Output of a DFT surrogate for real and hypothetical materials (not calculations).

We ran ML-r²SCAN+rVV10 with HSE06 band edges on Pm-3m MgAu(110) on P-3m1 Nd2O3(0001) (remark: this method failed a lab check; 4f levels left out) and found that its Φ_Bn is 1.73 eV.

When the zinc selenide (001)/La4Rh3 interface is calculated with ML-r2SCAN meta-GGA, the interfacial energy is -1.72 J/m².

When SrSc2F8 [C2/m, monoclinic] is calculated with ML-HSE06 hybrid DFT, the optical permittivity ε_opt is 2.51.

When the (011) surface of RhPd3Sb2 [C2/m] is calculated with ML-r2SCAN meta-GGA, the E_surf is 1.09 J/m².

When NaLu2O5 [Cmc21] is calculated with ML-HSE06 hybrid DFT, the optical permittivity ε_opt is 3.07.

We ran ML-r²SCAN with HSE06 band edges on Er on Ag's site in Ag3LiSeS [I213] (in the growth that favours it most) (remark: further charges may be stable) and found that its formation energy with the Fermi level at midgap is 1.42 eV.

We ran ML-r2SCAN meta-GGA on WZr2N3 [P-3m1, trigonal] and found that its room-temperature resistivity is 37.5 micro-ohm cm.

We ran ML-r2SCAN meta-GGA on a neutral Cu vacancy in CuGeO3 [Fdd2] (Cu-rich) and found that its formation enthalpy is 3.60 eV.

When Ga2AsOCr2 [P21/c] is calculated with ML-r²SCAN+rVV10, the formation energy per atom is -0.66 eV atom⁻¹.

When amorphous Zr0.6Ta0.4O2.2 on monolayer WSe2 is calculated with ML-r²SCAN with hybrid band edges (remark: a learned potential made the glass; this method failed a lab check), the conduction band offset (barrier for electrons) is 0.66 eV.

We ran ML-r²SCAN+rVV10 with HSE06 band edges on the HfSiS–platinum diselenide monolayer interface (remark: this method failed a lab check) and found that its Φ_Bn is 0.76 eV.

When ZrLaHfOx glass (Zr:La:Hf = 49:33:18) is calculated with ML-r²SCAN+rVV10 (remark: a learned potential made the glass), the E_form is -3.74 eV atom⁻¹.